Approximate values: calculated results with some random noise added.

With the approximate HSE functional, the double donor level (+2/+1) below E<sub>c</sub> for a Si-on-Hf antisite defect paired with a Si-on-Hf antisite defect (Si<sub>Hf</sub>–Si<sub>Hf</sub>) in hafnon (hafnium(IV) silicate) works out to about 6.43 eV.
The approximate HSE functional places the transition level (+1/−3) below E<sub>c</sub> for a N dopant on an O site paired with a C dopant on an O site (N<sub>O</sub>–C<sub>O</sub>) in monoclinic zirconium oxide (remark: a level of C_O–N_O may be missing) at about 1.21 eV.
The table lists the approximate HSE triple acceptor level (−2/−3) above E<sub>v</sub> for an O self-interstitial paired with a Ti dopant on a Hf site (O<sub>i</sub>–Ti<sub>Hf</sub>) in HfO<sub>2</sub> (hafnium dioxide) (Pca2<sub>1</sub>) as 4.4 eV.
Estimated VBM of CdTe relative to Zn<sub>0.3125</sub>Cd<sub>0.125</sub>Mg<sub>0.5625</sub>Te for the CdTe/Zn<sub>0.3125</sub>Cd<sub>0.125</sub>Mg<sub>0.5625</sub>Te heterojunction, (001) orientation, at the in-plane lattice constant of CdTe (approximate HSE06 with spin–orbit coupling): about 0.16 eV.
The approximate r²SCAN number for the energy of the lowest-lying structure found with net charge 0 and pair distance 4.83 Å, referenced to the closest pair of a F dopant on an O site paired with an Al dopant on a Sn site (F<sub>O</sub>–Al<sub>Sn</sub>) in rutile tin(IV) oxide is 0.40 eV.
The approximate HSE value of the complex binding energy (positive means attraction) for E<sub>F</sub> at midgap for a Re dopant on a W site paired with a C dopant on a S site (Re<sub>W</sub>–C<sub>S</sub>) in 2H-tungsten(IV) sulfide (remark: the donor level of Re_W is probably too deep) is 0.7 eV.
Next is the Y vacancy paired with a Hf dopant on an Y site (V<sub>Y</sub>–Hf<sub>Y</sub>) in cubic yttrium(III) oxide, where approximate HSE puts the complex binding energy (positive means attraction) for E<sub>F</sub> at the CBM at 0.82 eV.
In the approximate HSE description of a Mo dopant on an In site paired with a C dopant on an O site (Mo<sub>In</sub>–C<sub>O</sub>) in bixbyite indium sesquioxide (remark: a level of C_O–Mo_In may be missing), the complex binding energy (positive means attraction) for neutral defects is 2.35 eV.
Question: For a N interstitial paired with a substitutional C atom (N<sub>i</sub>–C<sub>Si</sub>) in c-elemental silicon, what is the complex binding energy (positive means attraction) for neutral defects in approximate HSE? Answer: 0.74 eV.
For the energy of the lowest-lying structure found with net charge +1 and pair distance 5.45 Å, referenced to the closest pair of a substitutional Te atom paired with a substitutional Al atom (Te<sub>Si</sub>–Al<sub>Si</sub>) in diamond cubic elemental silicon (Fd-3m), approximate r²SCAN yields 0.71 eV.
Estimated energy of the lowest-lying structure found with net charge -2 and pair distance 3.56 Å, referenced to the closest pair for a substitutional Sn atom paired with a substitutional Mg atom (Sn<sub>C</sub>–Mg<sub>C</sub>) in cubic diamond (carbon) (approximate r²SCAN): about 0.65 eV.
When Zn_Ge at the GaAs/Ge(001) heterointerface (1.55×10¹⁴ cm⁻²) is treated with approximate r²SCAN, the energy of the substitutional solute deep inside the Ge region, relative to the primary interface site is 0.5 eV.
Using approximate r2SCAN+rVV10 with HSE06 band edges, we find that the VBM of Sr<sub>2</sub>TiO<sub>4</sub> relative to WSe<sub>2</sub> for Sr<sub>2</sub>TiO<sub>4</sub>(001) [I4/mmm] grown on WSe<sub>2</sub>(0001) [P6<sub>3</sub>/mmc] is about -0.55 eV.
The predicted change in electron barrier height (ΔΦ<sub>B</sub>,n) for the sulfur dopant replacing germanium at site 7 of plane 1, next to 3 Ti, 1 Ge and 2 Si atoms, in an amorphous Ti<sub>0.50</sub>(Si,Ge)0.50 contact to Si<sub>0.5</sub>Ge<sub>0.5</sub> (wide sample 2), using approximate HSE06 with spin–orbit coupling, is about 0.03 eV.
Approximate r2SCAN+rVV10 puts the unrelaxed separation energy per unit area for ZrSe<sub>3</sub> monolayer contacted by In(101) (remark: the sheet didn't stay whole) at 1.2 J/m².
For the metastable acceptor level (0/−1) above E<sub>v</sub> for Al on Si's site next to P on Si's site in ZrSiO4 (I41/amd), the approximate HSE value is 5.91 eV.
For Sb for Si in plane 1 (site 1, with 3 Ti and 3 Si as neighbours) at a contact of amorphous Ti0.50Si0.50 on Si, sample 11, we find the approximate HSE06 with spin–orbit coupling change in electron barrier height (ΔΦ<sub>B</sub>,n) to be -0.01 eV.
